Output of a DFT surrogate for known or invented materials (not first-principles results)

CoZn4S5 (R3m, rhombohedral) | ML-r²SCAN+rVV10 | ΔE to next VB (same spin) 0.02 eV